ML-DFT-r2SCAN predicts that the (10-14) face of hexagonal intermetallic Li2YNiPt2 (space group No. 191) has a vacuum work function of 3.5 eV.
ML-DFT-r2SCAN predicts that the (10-10) face of hexagonal niobium gallium carbide Nb4Ga3C6 (space group No. 194) has a vacuum work function of 4.0 eV.
ML-DFT-r2SCAN predicts that the (151) face of orthorhombic intermetallic ZrZn5 (space group No. 65) has a vacuum work function of 4.1 eV.
ML-DFT-r2SCAN gives the (112) face of tetragonal scandium nickel germanide ScNi2Ge3 (space group No. 139) a vacuum work function of 4.4 eV.